Neural-network predictions for materials that may not exist (not first-principles results).

[ML-r²SCAN] MnCoC (space group P3m1, #156): highest plasma frequency = 3.69 eV
[ML-r²SCAN] Mn2Sn (space group P4/nmm): highest plasma frequency = 3.58 eV
[ML-r2SCAN+rVV10] Ca8ZnAu3 (space group R-3m): highest plasma frequency = 2.95 eV
[ML-r²SCAN] Co2CuGe (space group Amm2): highest plasma frequency = 3.80 eV
[ML-r²SCAN] Pd8AuGa2 (space group C2/m, #12): highest plasma frequency = 4.87 eV
[ML-r²SCAN] IrPdSi2 (space group P2_1/m, #11): highest plasma frequency = 5.05 eV
[ML-r²SCAN] SrRh2Ga5 (space group Immm, #71): highest plasma frequency = 5.53 eV
[ML-r²SCAN] DyCr4Al8 (space group I4/mmm, #139): highest plasma frequency = 2.36 eV
[ML-r²SCAN] Ni7PtGe8 (space group Fmmm, #69): highest plasma frequency = 4.77 eV
[ML-r²SCAN] BaPd3In (space group Imma): highest plasma frequency = 3.75 eV
[ML-r²SCAN] Sc37Ti2Ga3Ni18 (space group P4/mmm, #123): highest plasma frequency = 1.78 eV
[ML-r²SCAN] La2Ni9Ga (space group Cmmm, #65): highest plasma frequency = 3.30 eV
[ML-r²SCAN] HfZrMn3ZnSi5Ge4 (space group P1): highest plasma frequency = 2.44 eV
[ML-r²SCAN] Y3Mg3Ag2Al (space group P-62m, #189): highest plasma frequency = 4.86 eV
[ML-r²SCAN] Zn4Cu7 (space group P-1, #2): highest plasma frequency = 8.78 eV
[ML-r²SCAN] Sr3Mn3Fe11Si6Ge8 (space group I-4m2, #119): highest plasma frequency = 1.79 eV
[ML-r²SCAN] Hf4Ga3Ag (space group I4/mmm): highest plasma frequency = 4.16 eV
[ML-r²SCAN] Ca2ZnSi3Ir3Pt12 (space group Cmcm): highest plasma frequency = 3.42 eV
[ML-r²SCAN] Sr3Ga2Cu6B3Ir4 (space group P6_3/mmc, #194): highest plasma frequency = 3.57 eV
[ML-r²SCAN] Zr18Zn12Pd2Pt3 (space group Fmmm, #69): highest plasma frequency = 2.44 eV
[ML-r²SCAN] Ru5VRh2 (space group P-4m2, #115): highest plasma frequency = 5.86 eV
[ML-r²SCAN] Y3Ta3Sn2 (space group Cmcm): highest plasma frequency = 2.84 eV
[ML-r²SCAN] RaSc(PO4)2 (space group C2/m): highest plasma frequency = 1.26 eV
[ML-r²SCAN] ZnCu5In7 (space group Imm2, #44): highest plasma frequency = 6.22 eV
[ML-r²SCAN] Ta14Fe3Bi7IrRu21 (space group P-3, #147): highest plasma frequency = 2.47 eV
[ML-r²SCAN] La6AgAl (space group I4/mmm, #139): highest plasma frequency = 3.10 eV
[ML-r²SCAN] Sb4ZnAl3 (space group I4/mmm, #139): highest plasma frequency = 4.81 eV
[ML-r²SCAN] ordered YGa0.5Al0.5 (space group P2_1/m, #11): highest plasma frequency = 3.45 eV
[ML-r²SCAN] MgRhCuAu (space group Pmmm, #47): highest plasma frequency = 5.76 eV
[ML-r²SCAN] La2Pt3Sn4Ge (space group P-4m2, #115): highest plasma frequency = 4.18 eV
[ML-r²SCAN] VW2Ru (space group P4/mmm, #123): highest plasma frequency = 6.07 eV
[ML-r²SCAN] Ca2Y4Al5 (space group Fmmm, #69): highest plasma frequency = 2.62 eV